Approximate values from a learned model for real and hypothetical materials (not calculations).

Calculations on Mo₄NS₃ (space group P-1, triclinic) with ML-DFT-HSE06 yield a predicted band gap of 0.0 eV.
Calculations on AlScBaO₄ (space group C2, monoclinic) with ML-DD-RSH-CAM with spin-orbit coupling yield a predicted band gap of 7.5 eV.
Calculations on InScZnO₄ (space group Imma, orthorhombic) with ML-DFT-HSE06 yield a predicted band gap of 4.0 eV.
With ML-GW (G₀W₀@r²SCAN), we obtain for Mg2ZnS3 (space group Cc) a predicted band gap of 4.9 eV.